Machine-learning estimates, not calculations

Task: estimate the ML-predicted HSE06 result for a complex of Mo occupying one In site and the Li_In substitutional defect at nearest-neighbour separation in bixbyite In2O3.
Answer: binding energy of the 0 complex 1.83 eV

Task: estimate the estimated HSE06 result for the Mg_Hf-Mo_Hf complex in monoclinic HfO2.
Answer: energy lowering upon pairing, Mg_Hf(-2) + Mo_Hf(0) → Mg_Hf–Mo_Hf(-2) 0.12 eV